SrB₅O₇F₃ (Cmc2₁, No. 36)
functional: ML-r²SCAN
clamped-ion dielectric permittivity ε(∞): 2.3

RaCaCo₂IO₈ (P1, No. 1)
functional: ML-r2SCAN and HSE06
clamped-ion dielectric permittivity ε(∞): 4.1

Sr₄HfZrPb₂O₁₂ (P1̄, No. 2)
functional: ML-r²SCAN
clamped-ion permittivity ε_∞ computed with the r2SCAN functional: 4.6

La₃Fe₅SiO₁₄ (P3, No. 143)
functional: ML-r2SCANh
clamped-ion dielectric permittivity ε(∞): 4.6

BaGe₂Te₃ (R3̄c, No. 167)
functional: ML-HSE06
clamped-ion dielectric permittivity ε(∞): 13

CsScHBP₂O₉ (P1̄, No. 2)
functional: ML-r²SCAN
clamped-ion permittivity ε_∞ computed with the r2SCAN functional: 2.7

Sr₃Sn₉Sb₄Se₁₈ (R3̄m, No. 166)
functional: ML-HSE06
clamped-ion dielectric permittivity ε(∞): 17

Mn2B4Sb2O9F16 (P4/n)
functional: ML-HSE06
clamped-ion dielectric permittivity ε(∞): 2.4

KNaThO₃ (Pna2₁, No. 33)
functional: ML-HSE06
clamped-ion dielectric permittivity ε(∞): 3.1

LuAu₂ScSe₄ (Cc, No. 9)
functional: ML-r2SCANh
clamped-ion dielectric permittivity ε(∞): 7.7

CuNi(SeO₄)₂ (P2₁/c, No. 14)
functional: ML-HSE06
clamped-ion dielectric permittivity ε(∞): 3.4

SrY₅Ag₄AuSe₄S₇ (Cmcm, No. 63)
functional: ML-HSE06
clamped-ion dielectric permittivity ε(∞): 6.7

Zn₂Sn₂Sb₃As (C2, No. 5)
functional: ML-r2SCAN and r2SCAN+rVV10
clamped-ion dielectric permittivity ε(∞): 17

In2SiTe6 (C2/c)
functional: ML-HSE06
clamped-ion dielectric permittivity ε(∞): 9

Na8Mg9Ga6SiP16 (P1)
functional: ML-r²SCAN
clamped-ion permittivity ε_∞ computed with the r2SCAN functional: 7.0

Nb₈TlIn₇F₂₄ (P3̄m1, No. 164)
functional: ML-HSE06
clamped-ion dielectric permittivity ε(∞): 4.9

Ti₃O₃N₂ (Cmcm, No. 63)
functional: ML-HSE06
clamped-ion dielectric permittivity ε(∞): 6.9

RbW₃Cl₉ (P3̄1m, No. 162)
functional: ML-HSE06
clamped-ion dielectric permittivity ε(∞): 3.7

YBrF₂ (P2₁/m, No. 11)
functional: ML-HSE06
clamped-ion dielectric permittivity ε(∞): 3.1

Sc4Al2O9 (P21/c)
functional: ML-r²SCAN
clamped-ion permittivity ε_∞ computed with the r2SCAN functional: 3.7

Cs₈As₂Se (Immm, No. 71)
functional: ML-HSE06
clamped-ion dielectric permittivity ε(∞): 5.4

Sn₃P₂Se₆S₂ (P3̄m1, No. 164)
functional: ML-r2SCAN and r2SCAN+rVV10
clamped-ion dielectric permittivity ε(∞): 10

GdVSbO6 (Aea2)
functional: ML-r2SCAN+U and HSE06
clamped-ion dielectric permittivity ε(∞): 4.4

LiSbS₂ (C2/c, No. 15)
functional: ML-HSE06
clamped-ion dielectric permittivity ε(∞): 9

RbSn₂Br₅ (Cmmm, No. 65)
functional: ML-r²SCAN
clamped-ion dielectric permittivity ε(∞): 5.3

RbGa₂P₅O₁₆ (C2/m, No. 12)
functional: ML-HSE06
clamped-ion dielectric permittivity ε(∞): 2.5

Cs₂P₂Se₆ (Immm, No. 71)
functional: ML-r2SCAN and r2SCAN+rVV10
clamped-ion dielectric permittivity ε(∞): 4.7

MgSnO₃ (P6₃/mmc, No. 194)
functional: ML-r²SCAN
clamped-ion permittivity ε_∞ computed with the r2SCAN functional: 3.6

HgFeCrO₄ (Imma, No. 74)
functional: ML-r2SCAN+U and HSE06
clamped-ion dielectric permittivity ε(∞): 5.4

BaBi₂O₄ (I4₁, No. 80)
functional: ML-r²SCAN
clamped-ion dielectric permittivity ε(∞): 4.4

V₂O₅ (Pnma, No. 62)
functional: ML-r2SCAN+U
clamped-ion dielectric permittivity ε(∞): 4.7

Ba₂NpAmO₆ (Fm3̄m, No. 225)
functional: ML-HSE06
clamped-ion dielectric permittivity ε(∞): 4.4